# ML estimates for real and hypothetical materials (not first-principles results)

compound & symmetry & functional & B$_0$ [GPa] \\
\hline
YGa$_5$ & P6/mmm, hexagonal & ML-DFT (r2SCAN) & 70 \\
CsAs$_2$S$_3$ & Cm, monoclinic & ML-r2SCAN+rVV10 & 14.7 \\
V$_3$PdAl & P2$_1$/m, monoclinic & ML-DFT (r2SCAN) & 142 \\
Ca$_4$Au$_3$In & Pmm2, orthorhombic & ML-DFT (r2SCAN) & 46.5 \\